## orthorhombic La3BiTe6 (lanthanum bismuth telluride) in Cmc2_1, (150) face
an ML model of the study of adsorption in HSE06 (starting from r2SCAN+rVV10's structures) results
energy of adsorption of CO from the Heyd–Scuseria–Ernzerhof (HSE06) functional: -0.4 eV

## triclinic Al3BiO15Sc2Ti3 in P-1
ML-DFT-r2SCAN results
rigidity modulus: 93 GPa

## rhombohedral Ca3V2O8 (calcium vanadium oxide) in R-3m, migration of the Ca vacancy, ion charge: 2, path: the easiest
ML-r2SCAN on a learned potential's paths results
activation energy for migration: 1.0 eV

## orthorhombic La3InSe2 (lanthanum indium selenide) in Immm
ML-r2SCAN+rVV10 results
E_f: -1.7 eV atom⁻¹